{"compound": "RbOH·H₂O", "space_group": "Cmc2₁, No. 36", "system": "Sr substitutional on Rb", "method": "ML-HSE06", "remark": "further charges may be stable", "charge-state transition level (+/0) referenced to the VBM [eV]": 6.2}
{"compound": "orthorhombic Al₂Mo₃O₁₂", "system": "Fe substitutional on Mo", "method": "ML-HSE06", "remark": "further charges may be stable", "charge-state transition level (+/0) referenced to the VBM [eV]": 1.4}
{"compound": "MgTe", "space_group": "P63mc", "system": "Al on Mg's site", "method": "ML-HSE06", "remark": "further charges may be stable", "charge-state transition level (+/0) referenced to the VBM [eV]": 2.9}
{"compound": "AgGaAlP₅", "space_group": "I4̄, No. 82", "system": "P on the Al site", "method": "ML-r2SCAN with HSE06 band edges", "remark": "further charges may be stable", "charge-state transition level (+/0) referenced to the VBM [eV]": 1.1}
{"compound": "Sr7GeN6", "space_group": "Pbcn", "system": "La on Sr's site", "method": "ML-r2SCAN with HSE06 band edges", "remark": "further charges may be stable", "charge-state transition level (+/0) referenced to the VBM [eV]": 2.2}
{"compound": "emplectite BiCuS₂", "system": "Mg substitutional on Cu", "method": "ML-r2SCAN+rVV10 with HSE06 band edges", "remark": "further charges may be stable", "charge-state transition level (+/0) referenced to the VBM [eV]": 1.3}
{"compound": "LaNiBi", "space_group": "F4̄3m, No. 216", "system": "La self-interstitial", "method": "ML-r2SCAN+rVV10 with HSE06 band edges", "remark": "further charges may be stable", "charge-state transition level (+/0) referenced to the VBM [eV]": 0.4}
{"compound": "RuTe₂", "space_group": "Pa3̄, No. 205", "system": "I substitutional on Te", "method": "ML-HSE06", "remark": "further charges may be stable", "charge-state transition level (+/0) referenced to the VBM [eV]": 0.7}
{"compound": "SrY₂Si₃O₁₀", "space_group": "P1̄, No. 2", "system": "Cl substitutional on O", "method": "ML-DD-RSH-CAM", "remark": "further charges may be stable", "charge-state transition level (+/0) referenced to the VBM [eV]": 7.0}
{"compound": "RbLiAl₅Cu₃O₁₀", "space_group": "C2, No. 5", "system": "Rb self-interstitial", "method": "ML-r2SCAN with HSE06 band edges", "remark": "further charges may be stable", "charge-state transition level (+/0) referenced to the VBM [eV]": 3.2}
{"compound": "Sr2ScGaS5", "space_group": "Cmc21", "system": "Sn on Ga's site", "method": "ML-r2SCAN with HSE06 band edges", "remark": "further charges may be stable", "charge-state transition level (+/0) referenced to the VBM [eV]": 1.8}
{"compound": "Ca₄BeSe₅", "space_group": "I4̄, No. 82", "system": "Se on the Ca site", "method": "ML-DD-RSH-CAM", "remark": "further charges may be stable", "charge-state transition level (+/0) referenced to the VBM [eV]": 1.2}